Values estimated by a neural network for known or invented materials (not simulated directly):

Calculations on Cr4Cs2O13 [Pc] with ML-r2SCAN yield an estimated gap slope with log volume of 0.1 eV.

With ML-r2SCAN+U, we obtain for In2MoO3 [P-1] an estimated band gap with spin-orbit coupling of 0.1 eV.